Estimates for ideal, clean interfaces

I4/mcm Cr5B3(001) on R-3c NdAlO3(01-12); estimated r2SCAN+rVV10 (remark: this method failed a lab check: work of separation); work of separation W_sep 2.5 J/m2
trigonal Ti2O(0001)/orthorhombic HfSi(110); estimated r2SCAN+rVV10; work of separation W_sep 3.5 J/m2
Pmmn Ag3Sn(001) on Pm-3m NbIr3(100); estimated r2SCAN+rVV10; work of separation W_sep 3.4 J/m2
hexagonal C(0001)/rhombohedral RbSmSe2(0001); estimated r2SCAN+rVV10 (remark: this method failed a lab check: work of separation); work of separation W_sep 0.2 J/m2
cubic YH2(110)/orthorhombic Gd3GaO6(110); estimated r2SCAN+rVV10 (remark: this method failed a lab check: work of separation); work of separation W_sep 1.7 J/m2
perovskite Ti3AlC(111)/cubic SrS(100); estimated r2SCAN+rVV10 (remark: this method failed a lab check: work of separation); work of separation W_sep 1 J/m2
tetragonal MoO2(100)/orthorhombic Si2N2O(100); estimated r2SCAN+rVV10 (remark: this method failed a lab check: work of separation); work of separation W_sep 3.6 J/m2
cubic FeRh(100)/tetragonal MgF2(100); estimated r2SCAN+rVV10 (remark: this method failed a lab check: work of separation); work of separation W_sep 0.8 J/m2